Estimates for ideal, clean interfaces

ML-r²SCAN+rVV10 run on Pm-3n Nb3Sn(111) on Fm-3m Cu(100) finished: work of separation W_sep = 3.15 J m⁻²
ML-r²SCAN+rVV10 run on P-3m1 Mg3Sb2(0001) grown on P63mc BeO(0001)A finished: work of separation W_sep = 1.48 J m⁻²